Calculated results with some random noise added

| compound | space group | case | functional | remark | pairing energy for neutral defects (positive means attraction) [eV] |
|---|---|---|---|---|---|
| hafnium dioxide | Pca2₁ | titanium–vacancy defect pair (Ti_Hf–v_Hf) | approximate HSE | the host may rearrange around Ti_Hf–v_Hf(0); Ti_Hf–v_Hf can rearrange into a lower defect; v_Hf(0) can rearrange into a lower defect; the host may rearrange around v_Hf(0); v_Hf can rearrange into a lower defect | 0.5 |